Estimated by a model fitted to DFT

{"compound": "Pd(110) (Fm-3m)/LaZn(110) (Pm-3m)", "method": "ML-predicted r²SCAN+rVV10", "separation work [J m⁻²]": 4.2}
{"compound": "interface between V(110) and TaN-terminated Ta2N(11−21) (ε-Fe2N structure)", "method": "ML-predicted r²SCAN+rVV10", "remark": "this method has passed no lab check, and failed one on pairs that react", "ideal work of separation (W_sep) [J m⁻²]": 4.62}